Estimated by a model fitted to DFT

compound, space group, system, functional, remark, result
4H-silicon carbide, -, Sb–S defect pair (SbSi–SC), surrogate HSE, shallow levels aren't counted, (0/1+) donor level below the conduction band 0.02 eV
alpha-quartz silica, -, Zr–Sc defect pair (ZrSi–ScSi), ML-predicted HSE, shallow levels aren't counted, (0/1+) donor level below the conduction band 7.14 eV
cubic indium oxide, -, F–Te defect pair (Fᵢ–Te_O), ML-HSE, shallow levels aren't counted, (3+/5+) transition level below the conduction band 1.73 eV
zinc-blende Si₀.₅Ge₀.₅, -, "P–Ag defect pair (PSi–AgSi), chemically ordered alloy", surrogate HSE, shallow levels aren't counted, (1-/0) acceptor level below the conduction band 0.54 eV
zirconium silicate, I4₁/amd, Sc–Mo defect pair (ScZr–MoSi), ML-predicted HSE, shallow levels aren't counted, (1-/0) acceptor level below the conduction band 2.3 eV
monoclinic hafnium oxide, P2₁/c, C–Ca defect pair (Cᵢ–Ca_Hf), ML-estimated HSE, shallow levels aren't counted, (4-/3-) transition level below the conduction band 1.43 eV
gallium nitride, -, Si–Be defect pair (SiN–BeGa), estimated HSE, shallow levels aren't counted, (4+/6+) transition level below the conduction band 3.06 eV
rutile GeO2, P42/mnm, K on Ge's site next to interstitial Cu, ML-estimated HSE, shallow levels aren't counted, (1-/0) acceptor level below the conduction band 2.34 eV
wurtzite beryllium oxide, -, Y–Re defect pair (YBe–ReBe), surrogate HSE, shallow levels aren't counted, (1+/2+) double donor level below the conduction band 4.19 eV
rutile titanium dioxide, -, vacancy–B defect pair (VO–BTi), ML-predicted HSE, shallow levels aren't counted, (1+/2+) double donor level below the conduction band 2.78 eV
aluminum nitride, -, Hf–As defect pair (HfAl–AsN), surrogate HSE, shallow levels aren't counted, (1-/0) acceptor level below the conduction band 0.48 eV
hexagonal lanthanum oxide, P-3m1, Sr–Se defect pair (SrLa–SeO), ML-estimated HSE, shallow levels aren't counted, (3+/5+) transition level below the conduction band 4.49 eV
zinc selenide, -, H–Mg defect pair (Hᵢ–Mg_Zn), ML-estimated HSE, shallow levels aren't counted, (1-/1+) transition level below the conduction band 0.72 eV
fluorite calcium fluoride, -, B–Al defect pair (BCa–AlCa), ML-predicted HSE, shallow levels aren't counted, (2-/1-) double acceptor level below the conduction band 0.67 eV
cubic scandium oxide, -, vacancy–B defect pair (VSc–BSc), estimated HSE, shallow levels aren't counted, (0/1+) donor level below the conduction band 4.62 eV
hafnium silicate, I4₁/amd, Sn–Ba defect pair (SnHf–BaHf), ML-HSE, shallow levels aren't counted, (0/1+) donor level below the conduction band 6.75 eV
ordered Hf₀.₅Zr₀.₅O₂, Pc, "W–Lu defect pair (WHf–LuZr), chemically ordered alloy", surrogate HSE, shallow levels aren't counted, (0/1+) donor level below the conduction band 2.36 eV
disilicon dinitride oxide, Cmc2₁, O–Cl defect pair (Oᵢ–Cl_O), ML-HSE, shallow levels aren't counted, (0/1+) donor level below the conduction band 4.93 eV
baddeleyite (zirconia), -, Si–Ba defect pair (SiZr–BaZr), ML-predicted HSE, shallow levels aren't counted, (2-/0) transition level below the conduction band 3.32 eV
tetragonal strontium titanate, I4/mcm, Re–La defect pair (ReSr–LaSr), estimated HSE, shallow levels aren't counted, (4+/5+) transition level below the conduction band 2.2 eV
MgO, Fm-3m, Fe on Mg's site next to Y on Mg's site, surrogate HSE, shallow levels aren't counted, (1+/2+) double donor level below the conduction band 3.63 eV
zinc-blende InP, F-43m, B on In's site next to interstitial Be, surrogate HSE, shallow levels aren't counted, (0/2+) transition level below the conduction band 0.19 eV
IGZO, P2/m, "F–I defect pair (Fᵢ–I_O), chemically ordered alloy", ML-estimated HSE, shallow levels aren't counted, (2+/3+) triple donor level below the conduction band 2.79 eV
cubic yttrium oxide, Ia-3, Ni–Ge defect pair (Niᵢ–Ge_Y), ML-estimated HSE, shallow levels aren't counted, (2-/1-) double acceptor level below the conduction band 0.7 eV
gallium phosphide, -, Cd–Br defect pair (CdGa–BrP), estimated HSE, shallow levels aren't counted, (1-/0) acceptor level below the conduction band 0.25 eV
cubic diamond (carbon), -, Li–In defect pair (Liᵢ–In_C), ML-predicted HSE, shallow levels aren't counted, (0/1+) donor level below the conduction band 4.7 eV